Machine-learning estimates, not calculations

compound	symmetry	case	theory	remark	result
hexagonal La2O3	P-3m1	interstitial manganese complexed with a sulfur-for-oxygen substitution	ML-predicted HSE06	-	binding energy (positive if they attract) (S_O(+2) + Mn_i(+3) → S_O–Mn_i(+5)) -0.22 eV
tetragonal SrTiO3	-	interstitial carbon complexed with an iron-for-titanium substitution	ML-predicted HSE06	shallow levels aren't counted	transition level above valence band (0/-1) 2.81 eV
alpha-GaN	-	molybdenum-for-gallium substitution complexed with a lithium-for-gallium substitution	ML-estimated HSE06	-	binding energy (positive if they attract) (Li_Ga(-2) + Mo_Ga(+1) → Li_Ga–Mo_Ga(-1)) 1.21 eV
zinc blende GaAs	F-43m	yttrium-for-gallium substitution complexed with a selenium-for-arsenic substitution	surrogate HSE06	-	binding energy (positive if they attract) (Se_As(+1) + Y_Ga(0) → Se_As–Y_Ga(+1)) 0.21 eV
orthorhombic YF3	-	interstitial cobalt (Co(i)) diffusion, q=+3	surrogate r2SCAN	-	migration barrier 1.91 eV
β-Ga2O3	-	phosphorus-for-oxygen substitution complexed with an iron-for-gallium substitution	ML-HSE06	-	binding energy (positive if they attract) (Fe_Ga(0) + P_O(0) → Fe_Ga–P_O(0)) 0.36 eV
ZrSiO4	I41/amd	C on Zr's site next to interstitial Ni	estimated HSE06	-	binding energy (positive if they attract) (Fermi level at mid-gap) 1.98 eV
monoclinic HfO2	P2_1/c	interstitial nickel complexed with interstitial copper	surrogate HSE06	shallow levels aren't counted	transition level above valence band (+5/+4) 0.64 eV
α-quartz GeO2	P3121	vacancy of Ge next to interstitial Mn	estimated HSE06	-	binding energy (positive if they attract) (v_Ge(0) + Mn_i(+1) → v_Ge–Mn_i(+1)) 4.54 eV
quartz (SiO2)	P3_221	antimony-for-silicon substitution complexed with a copper-for-silicon substitution	ML-HSE06	-	binding energy (positive if they attract) (Cu_Si(-3) + Sb_Si(-1) → Cu_Si–Sb_Si(-4)) -1.06 eV
ZnS	F-43m	I migration by the vacancy mechanism, zinc-blende, on S's site, paired with a vacancy of S, charge +3	estimated HSE06	-	migration barrier 1.93 eV
bixbyite In2O3	Ia-3	calcium-for-indium substitution complexed with a carbon-for-oxygen substitution	estimated HSE06	shallow levels aren't counted	transition level above valence band (+3/+1) 2.58 eV
wurtzite ZnO	P63mc	Cd on Zn's site next to Si on Zn's site	surrogate HSE06	-	binding energy (positive if they attract) (Cd_Zn(0) + Si_Zn(+2) → Cd_Zn–Si_Zn(+2)) 0.16 eV
zinc blende InP	-	interstitial sodium complexed with a sulfur-for-phosphorus substitution	ML-predicted HSE06	-	binding energy (positive if they attract) (Fermi level at the conduction band's bottom) -0.36 eV
wurtzite AlN	P63mc	Cd on Al's site next to Zr on Al's site	ML-predicted HSE06	shallow levels aren't counted	transition level below conduction band (0/-1) 0.56 eV
cubic diamond (C)	-	interstitial fluorine complexed with a substitutional oxygen impurity	ML-HSE06	-	binding energy (positive if they attract) (O_C(0) + F_i(-1) → O_C–F_i(-1)) 2.18 eV
cubic Y2O3	Ia-3	C on Y's site next to Ta on Y's site	ML-predicted HSE06	shallow levels aren't counted	transition level below conduction band (+1/0) 1.49 eV
θ-Al2O3	C2/m	potassium-for-aluminum substitution complexed with an arsenic-for-aluminum substitution	estimated HSE06	-	binding energy (positive if they attract) (As_Al(+2) + K_Al(-1) → As_Al–K_Al(+1)) 1.63 eV
monoclinic ZrO2	P2_1/c	tungsten-for-zirconium substitution complexed with a carbon-for-oxygen substitution	ML-predicted HSE06	-	binding energy (positive if they attract) (C_O(+4) + W_Zr(+2) → C_O–W_Zr(+6)) -0.52 eV
zinc blende GaSb	-	interstitial tantalum (Ta(i)) diffusion, q=+2	ML-estimated HSE06	-	migration barrier 1.7 eV
wurtzite BeO	-	lutetium-for-beryllium substitution complexed with an indium-for-beryllium substitution	estimated HSE06	-	binding energy (positive if they attract) (In_Be(-1) + Lu_Be(0) → In_Be–Lu_Be(-1)) 1.67 eV
fluorite CaF2	-	fluorine vacancy complexed with a silver-for-calcium substitution	surrogate HSE06	-	binding energy (positive if they attract) (Ag_Ca(0) + v_F(+1) → Ag_Ca–v_F(+1)) 0.47 eV
diamond cubic Si	Fd-3m	interstitial nickel complexed with a substitutional silver impurity	estimated HSE06	-	binding energy (positive if they attract) (between neutral defects) 0.8 eV
garnet Y3Al5O12	-	interstitial zirconium (Zr(i)) diffusion, q=+4	ML-HSE06	-	migration barrier 1.69 eV